A fitted model's guesses for real and hypothetical materials (not first-principles results):

Calculations on orthorhombic Sc2TiO5 in Cmc2_1 with ML-r²SCAN+U+rVV10 yield a bulk modulus of 178 GPa.
Calculations on a P4/mmm MnPd(110)/P6_3mc GaN(11-20) stack with ML-r²SCAN+rVV10 with HSE06 band edges (remark: this method failed a lab check) yield an electron barrier of 1.19 eV.
Calculations on triclinic Mg7AgMo4O20 in P-1 with ML-r2SCAN yield a mean lattice thermal conductivity with one isotope of each element at 300 K by the Boltzmann equation in r2SCAN of 2.29 W/(m K).
With ML-DD-RSH-CAM, we obtain for the Sr_{Al} defect in tetragonal Al4C2SeS in I-4 (remark: further charges may be stable) a transition level above valence band (0/-1) of 1.48 eV.
With ML-r²SCAN+rVV10, we obtain for triclinic Ge14H14O4 in P-1 a hole mass of 0.95 m_e.
Calculations on amorphous Ga37In9Sb11Se43 with ML-r2SCAN (remark: a learned potential made the glass) yield a static dielectric constant of 17.9.
With ML-r²SCAN+rVV10 with HSE06 band edges, we obtain for the Fm-3m LiCl(100)/P6_3/mmc LaSeF(0001) interface a valence offset (film less substrate) of -2.56 eV.
With ML-r2SCAN, we obtain for the (001) surface of Ca2MgAl2Si3O12 in P-1 (from the bulk band edges) an ionization energy of 7.23 eV.